{"formula": "Bi (bismuth)", "sg": "R-3m, no. 166", "case": "Ti in dilute solid solution", "xc": "ML-r2SCAN+rVV10", "enthalpy of dissolution of the solute from its elemental form [eV]": 1.36}
{"formula": "NdLiThTe4", "sg": "P2/m", "xc": "ML-r2SCAN+rVV10", "shear elastic modulus [GPa]": 14.3}
{"formula": "As4 Ca4 F1 K5 O16", "sg": "I-4, no. 82", "xc": "ML-r2SCAN, quasi-harmonic to first order", "r2SCAN-calculated average linear thermal expansivity at T = 300 K [10⁻⁶/K]": 16.9}
{"formula": "Pd3 Ru1 Si4 Ta3 Zr2", "sg": "P1, no. 1", "xc": "ML-r2SCAN", "plasma energy [eV]": 2.16}
{"formula": "Ti2InC (titanium indium carbide)", "sg": "R-3m, no. 166", "case": "In/Ti site exchange, charge: 0", "xc": "ML-r2SCAN", "antisite pair formation energy (nearby sites) [eV]": 4.43}
{"formula": "intermetallic La2PtIn3", "sg": "P63/mmc, no. 194", "xc": "ML-r2SCAN", "shear elastic modulus [GPa]": 37.4}
{"formula": "Ag2SeO3", "sg": "P-6m2", "case": "at 300 K", "xc": "ML-r2SCAN+rVV10", "isotopically pure lattice thermal conductivity [W/mK]": 0.97}
{"formula": "GaTeI", "sg": "P21/c", "case": "(100) surface", "xc": "ML-r2SCAN", "IP [eV]": 6.19}
{"formula": "BaAg3InCd", "sg": "P-6m2", "case": "(10-11) surface", "xc": "ML-r2SCAN", "surface energy σ [J/m²]": 0.69}
{"formula": "Cs3 H1 I2", "sg": "Amm2, no. 38", "xc": "ML-r2SCAN+rVV10", "conduction-band effective mass [m_e]": 0.62}
{"formula": "K2UO2(C2O4)(TaO4)·3H2O", "sg": "P-1", "xc": "ML-r2SCAN+U", "estimated band-gap energy [eV]": 2.73}
{"formula": "Ba1 S3 Te1", "sg": "Pnma, no. 62", "xc": "ML-r2SCAN", "optical dielectric constant calculated with r2SCAN": 5.82}